crystal  space group  case  theory  ionization potential [eV]
(0 0 1)-oriented indium oxyiodide surface  P4/nmm, No. 129  from the bulk band edges  ML-r2SCAN+rVV10  6.3
BaMgAsF  P4/nmm  (112) surface, from the bulk band edges  ML-DFT-r2SCAN  4.0
(1 0 1)-oriented CuTa3O8 surface  C2/c, No. 15  from the bulk band edges  ML-DFT-HSE06  6.9
(3 3 1)-oriented CsRbKBi surface  F-43m, No. 216  from the bulk band edges  ML-r2SCAN+rVV10  2.2
(0 1 0)-oriented manganese metavanadate surface  C2/m, No. 12  from the bulk band edges  ML-r2SCAN+U  6.0
(1 0 1)-oriented Na2CrSe4 surface  Pnma, No. 62  from the bulk band edges  ML-DFT-r2SCAN  5.3
(10-13)-oriented indium nitride surface  P6_3mc, No. 186  from the bulk band edges  ML-DFT-HSE06  5.5
(1 0 2)-oriented Rb3Ge2SbP11C surface  Pnma, No. 62  from the bulk band edges  ML-DFT-r2SCAN  4.2
(0 1 0)-oriented Cs3AlO3 surface  P2_1/c, No. 14  from the bulk band edges  ML-DFT-HSE06  3.1
(1 0 -1)-oriented cobalt pyrophosphate surface  P2_1/c, No. 14  from the bulk band edges  ML-DFT-r2SCAN  6.9
(10-12)-oriented NaNbO2 surface  P6_3/mmc, No. 194  from the bulk band edges  ML-DFT-HSE06  3.6
CsCr2AsSe2  I-4m2  (100) surface, from the bulk band edges  ML-DFT-HSE06  4.6
GeO2  Pbcn  (021) surface, from the bulk band edges  ML-DFT-r2SCAN  8.7
Mg3(PO4)2  P21/c  (101) surface, from the bulk band edges  ML-DFT-HSE06  8.9
(1 0 0)-oriented Mg3V3Ga6O16 surface  Imma, No. 74  from the bulk band edges  ML-DFT-r2SCAN  4.1
(1 1 0)-oriented Ba25In6Ga4P18N12 surface  Pbam, No. 55  from the bulk band edges  ML-r2SCAN+rVV10  3.0